Compound; Space group; Case; Functional; Remark; Result
CaGeSiO5; C2/c, no. 15; for T = 300 K; ML-r²SCAN; -; volumetric specific heat at constant volume 2.62 MJ/(m³ K)
Hf2Rh5Pt5; C2/m, no. 12; -; ML-r²SCAN; -; imaginary relative permittivity (2nk) at 633 nm 25.9
C13H13F3O6; P-1, no. 2; -; ML-r2SCAN+rVV10; -; hole DOS effective mass 10.9 m_e
boron sulfide; P61, no. 169; -; ML-r2SCAN+rVV10 and r2SCAN; -; maximum shear piezoelectric coefficient d 2.35 pC/N
NH4AcF4; Pnma, no. 62; -; ML-r2SCAN+rVV10; -; m_h* (∥ c) 5.6 m_e
Al4GeSiC; Cmcm, no. 63; -; ML-r²SCAN; -; ε_2 at 2 eV excluding the intraband (Drude) term 23.6
FrNd2Lu5F22; C2, no. 5; for T = 300 K; ML-r²SCAN; -; median lifetime of the phonons responsible for heat conduction 7.9 ps
SrLa9Cu2O18; P-3, no. 147; -; ML-HSE; -; estimated E_g^SOC 1.23 eV
P63/mcm Ti5Si3(0001)/P21/m HfTe3(001), fit 2; -; -; ML-r2SCAN+rVV10; -; work function of Ti5Si3 minus that of HfTe3 -1.96 eV
Ba6H12O4S; P21, no. 4; -; ML-r2SCAN+rVV10 shifted to the HSE06 gap; -; α at 589 nm (direct transitions only) 0.0 per μm
Ge9Pd2Pt; P63mc, no. 186; -; ML-r²SCAN; -; solar absorptance α_s (opaque) 34.7 %
NdZr3AlCl3F15; P-1, no. 2; -; ML-r²SCAN; 4f levels left out; estimated direct band gap 4.46 eV